# Output of a DFT surrogate for known or invented materials (not simulated directly)

* NaUSiO5 (space group C2/c): ML-r²SCAN+U average electron effective mass 4.0 m₀
* AlSb(001) with a Ni3B overlayer: ML-r²SCAN interface energy per unit area 0.70 J/m2
* CuTlF5 (space group C2/c): ML-r²SCAN m_h 5.8 m₀
* ordered Ag3TeSe0.5S0.5 (20-1) (space group C2/m): ML-r²SCAN surface energy σ 0.21 J/m2